Estimated by a model fitted to DFT

At the ML-estimated r2SCAN+rVV10 level, P-6m2 WN(0001) on I-4 Ni3P(101) shows a work of separation of 5.02 J/m².
According to ML-estimated r2SCAN+rVV10, C (100) (Fd-3m) on top of KLaO2 (10-14) (R-3m) has a work of separation of 2.18 J/m².
According to ML-estimated r2SCAN+rVV10, P-62m Pd2Si(0001) on P63/mmc Nb2AlC(0001) has a work of separation of 4.68 J/m².
According to ML-estimated r2SCAN+rVV10, Pnma Ir2Si(100) on Fm-3m Ac(100) has a work of separation of 4.19 J/m².